Machine-learning estimates, not calculations

We ran ML-predicted r2SCAN+rVV10 on Mg(10-10)/TiRe(100) and found that its ideal work of separation is 3.48 J m⁻².

When Zr2Ni(110)/RbLuS2(0001) is calculated with ML-predicted r2SCAN+rVV10 (remark: this method failed a lab check: work of separation), the ideal work of separation is 0.34 J m⁻².

When LaZn(110)/Sr2B2O5(101) is calculated with ML-predicted r2SCAN+rVV10 (remark: this method failed a lab check: work of separation), the ideal work of separation is 1.09 J m⁻².

We ran ML-predicted r2SCAN+rVV10 on Ga(001)/Mo2N(100) and found that its ideal work of separation is 2.53 J m⁻².

We ran ML-predicted r2SCAN+rVV10 on ScAl3C3(0001)/La2O2S(0001) and found that its ideal work of separation is 1.56 J m⁻².

We ran ML-predicted r2SCAN+rVV10 on Sc2C(0001)/K2MgH4(001) (remark: this method failed a lab check: work of separation) and found that its ideal work of separation is 0.42 J m⁻².

When SrAg5(0001)/CaS(100) is calculated with ML-predicted r2SCAN+rVV10 (remark: this method failed a lab check: work of separation), the ideal work of separation is 0.68 J m⁻².

When I4/mmm Gd2BiO2(001) on I4mm BaSrTi2O6(110) [perovskite (100)] is calculated with ML-predicted r2SCAN+rVV10 (remark: this method failed a lab check: work of separation), the ideal work of separation is 3 J m⁻².

When P6/mmm LaGa2(0001) on I41/amd TiO2(101) is calculated with ML-predicted r2SCAN+rVV10 (remark: this method failed a lab check: work of separation), the ideal work of separation is 2.14 J m⁻².

We ran ML-predicted r2SCAN+rVV10 on Ga(010) in contact with Na2O(110) (antifluorite type) (remark: this method failed a lab check: a work of adhesion's change between two substrates) and found that its ideal work of separation is 1.21 J m⁻².

When P63/mmc Be(10-11) on Fd-3m PrPt2(111) is calculated with ML-predicted r2SCAN+rVV10, the ideal work of separation is 3.09 J m⁻².

When K2PdCl6(111)/La2O2S(0001) is calculated with ML-predicted r2SCAN+rVV10, the ideal work of separation is 0.72 J m⁻².